Estimated by a model fitted to DFT

At the ML-estimated r2SCAN+rVV10 level, cubic NdHg(110) on top of cubic CaF2(111) (remark: this method failed a lab check: work of separation) shows a work of interfacial separation of 0.49 J/m².